formula & space group & method & shear modulus [GPa] \\
\hline
La3W4Al & P4/mmm & ML-DFT (PBEsol) & 35 \\
orthorhombic Cr4K2Te9ThZr2 & Cmc21 & ML-DFT (PBEsol) & 21 \\
Mg2NF & Fd-3m & ML-r2SCAN meta-GGA & 76 \\
tetragonal ordered GeTe0.4S0.6 & P-421m & ML-r2SCAN+rVV10 & 22 \\
orthorhombic In2PdSc & Cmcm & ML-r2SCAN meta-GGA & 37 \\
monoclinic Ni9SnTa2 & C2/m & ML-DFT (PBEsol) & 95 \\
Ni2Ir2Pt & C2/m & ML-r2SCAN meta-GGA & 133 \\
Pb5Te4Se & I4/mmm & ML-r2SCAN+rVV10 & 28 \\
monoclinic CrF4Li2 & C2/m & ML-r2SCAN+U & 22 \\
rhombohedral AlCF3GeO3 & R-3 & ML-r2SCAN+D4 & 23 \\
triclinic Li2Ni5O16Si5 & P1 & ML-r2SCAN+U & 50 \\
HfScGe2 & I4/mmm & ML-r2SCAN meta-GGA & 57 \\
tetragonal Hf7Mg16MnO32 & P4/mmm & ML-r2SCAN meta-GGA & 84 \\
orthorhombic CoPtTaV & Pmmm & ML-r2SCAN meta-GGA & 104 \\
orthorhombic GaNaTe2 & Pmc21 & ML-r2SCAN meta-GGA & 9 \\
orthorhombic Ba2InS5Sn & Cmc21 & ML-r2SCAN+rVV10 & 21 \\
Sr7CaY8In8 & Ama2 & ML-r2SCAN meta-GGA & 23 \\
tetragonal Gd4MgRh5 & P4/mmm & ML-r2SCAN meta-GGA & 37 \\
Sc2Si3Bi & P4/mbm & ML-DFT (PBEsol) & 46 \\
tetragonal Au3IrSc4 & P4/mmm & ML-r2SCAN meta-GGA & 42 \\
monoclinic HfLi2Mg2O5 & C2/m & ML-r2SCAN+rVV10 & 91 \\
monoclinic Ba4SSb2 & Cc & ML-r2SCAN+rVV10 & 18 \\
cubic Tl3TaSe4 (thallium tantalum selenide) & I-43m & ML-r2SCAN meta-GGA & 6 \\
monoclinic B2Cs2O7U & C2/c & ML-r2SCAN+U & 17 \\